A fitted model's guesses for known or invented materials (not simulated directly):

| compound | functional | remark | result |
|---|---|---|---|
| Al₀.₉Hf₀.₁O₁.₅₅ gate dielectric on 4H-SiC | ML-r2SCAN with hybrid band edges | a learned potential made the glass; this method failed a lab check | conduction-edge offset (Al₀.₉Hf₀.₁O₁.₅₅ minus 4H-SiC) 1.06 eV |
| Sr₀.₆Ta₀.₄O₁.₆ gate dielectric on Si | ML-r2SCAN with hybrid band edges | a learned potential made the glass; this method failed a lab check | conduction-edge offset (Sr₀.₆Ta₀.₄O₁.₆ minus Si) 1.33 eV |
| Sc₀.₉In₀.₁O₁.₅ gate dielectric on GaN | ML-r2SCAN with hybrid band edges | a learned potential made the glass; this method failed a lab check | conduction-edge offset (Sc₀.₉In₀.₁O₁.₅ minus GaN) 1.20 eV |
| Zr₀.₇Zn₀.₃O₁.₂₄P₀.₃₁ gate dielectric on 4H-SiC | ML-r2SCAN with hybrid band edges | a learned potential made the glass; this method failed a lab check | conduction-edge offset (Zr₀.₇Zn₀.₃O₁.₂₄P₀.₃₁ minus 4H-SiC) 0.05 eV |
| SnₓBe₁₋ₓO (x = 0.8) gate dielectric on 4H-SiC | ML-r2SCAN with hybrid band edges | a learned potential made the glass; this method failed a lab check | conduction-edge offset (Sn₀.₈Be₀.₂O₁ minus 4H-SiC) -0.96 eV |
| amorphous La0.6Ta0.4O1.9 on SiGe | ML-r2SCAN with hybrid band edges | a learned potential made the glass; this method failed a lab check | conduction-edge offset (La₀.₆Ta₀.₄O₁.₉ minus SiGe) 2.07 eV |
| amorphous P0.7La0.3O2.2 on monolayer MoS2 | ML-r2SCAN with hybrid band edges | a learned potential made the glass; this method failed a lab check | conduction-edge offset (P₀.₇La₀.₃O₂.₂ minus MoS₂) 3.50 eV |
| TiₓZr₁₋ₓO₂ (x = 0.6) gate dielectric on ML MoTe₂ | ML-r2SCAN with hybrid band edges | a learned potential made the glass; this method failed a lab check | conduction-edge offset (Ti₀.₆Zr₀.₄O₂ minus MoTe₂) 0.28 eV |
| Si₀.₈Ga₀.₂O₁.₉ gate dielectric on Si | ML-r2SCAN with hybrid band edges | a learned potential made the glass; this method failed a lab check | conduction-edge offset (Si₀.₈Ga₀.₂O₁.₉ minus Si) 2.13 eV |
| AlSmO₃ gate dielectric on InGaSb₂ | ML-r2SCAN with hybrid band edges | a learned potential made the glass; this method failed a lab check; 4f levels left out | conduction-edge offset (AlSmO₃ minus InGaSb₂) 2.97 eV |
| La₂O₃ gate dielectric on SiGe | ML-r2SCAN with hybrid band edges | a learned potential made the glass; this method failed a lab check | conduction-edge offset (La₂O₃ minus SiGe) 2.15 eV |
| Ga₀.₇La₀.₃O₁.₅ gate dielectric on InGaAs₂ | ML-r2SCAN with hybrid band edges | a learned potential made the glass; this method failed a lab check | conduction-edge offset (Ga₀.₇La₀.₃O₁.₅ minus InGaAs₂) 1.63 eV |